{"compound": "CsSeS", "space_group": "R3m", "method": "ML-r²SCAN+rVV10", "predicted Eg [eV]": 1.52}
{"compound": "Ac₂TeSe₂", "space_group": "P3̄m1", "method": "ML-r²SCAN+rVV10", "bulk modulus B0 [GPa]": 49.4}